Crystal, Method, Remark, n-type barrier height [eV]
Fd-3m Ti2C(100) on R-3m YOF(0001), ML-r2SCAN+rVV10 with HSE06 band edges, this method failed a lab check, 1.77